# Predictions of a model fitted to DFT for real and hypothetical materials

1. Mg3Zr15B4SeO24 (C2/m): ML-r2SCAN meta-GGA reflectance (λ = 650 nm) 36.5 %